ML-estimated φ of TaAsS4 at 300 K: 5.15 eV